1. amorphous B25F29N33C13 at 2.038 g/cm³: ML-r2SCAN with HSE06's shift (remark: a learned potential made the glass; this method failed a lab check) refractive index at 633 nm 1.787
2. glassy TaB₄ (mass density 2.935 g cm⁻³): ML-r2SCAN with HSE06's shift (remark: a learned potential made the glass; this method failed a lab check) refractive index at 633 nm 3.30
3. glassy SiZrMgHfON (17.9 at.% Si, 10.7 at.% Zr, 10.2 at.% Mg, 3.8 at.% Hf, 21.8 at.% O and 35.5 at.% N): ML-r2SCAN with HSE06's shift (remark: a learned potential made the glass; this method failed a lab check) refractive index at 633 nm 2.174
4. amorphous In45Zn43Mg12 oxide: ML-r2SCAN with HSE06's shift (remark: a learned potential made the glass; this method failed a lab check) refractive index at 633 nm 2.100
5. glassy Si₀.₄₅₆C₀.₅₄₄:H (21 at.% H, mass density 2.680 g cm⁻³): ML-r2SCAN with HSE06's shift (remark: a learned potential made the glass; this method failed a lab check) refractive index at 633 nm 2.555
6. amorphous Ta75Hf25 oxide: ML-r2SCAN with HSE06's shift (remark: a learned potential made the glass; this method failed a lab check) refractive index at 633 nm 2.097
7. a-W₀.₄₈Ti₀.₃₁La₀.₂₁O₂.₃₈: ML-r2SCAN with HSE06's shift (remark: a learned potential made the glass; this method failed a lab check) refractive index at 633 nm 2.033
8. glassy SiBON (31.6 at.% Si, 8.4 at.% B, 28.2 at.% O and 31.8 at.% N): ML-r2SCAN with HSE06's shift (remark: a learned potential made the glass; this method failed a lab check) refractive index at 633 nm 1.757
9. glassy GaSrSiON (32.9 at.% Ga, 11 at.% Sr, 1.8 at.% Si, 34.7 at.% O and 19.5 at.% N): ML-r2SCAN with HSE06's shift (remark: a learned potential made the glass; this method failed a lab check) refractive index at 633 nm 2.015
10. amorphous In54B46 oxide: ML-r2SCAN with HSE06's shift (remark: a learned potential made the glass; this method failed a lab check) refractive index at 633 nm 1.854
11. amorphous B69Si19Sc12 oxide: ML-r2SCAN with HSE06's shift (remark: a learned potential made the glass; this method failed a lab check) refractive index at 633 nm 1.539
12. amorphous B48Si38Ca14 oxide: ML-r2SCAN with HSE06's shift (remark: a learned potential made the glass; this method failed a lab check) refractive index at 633 nm 1.519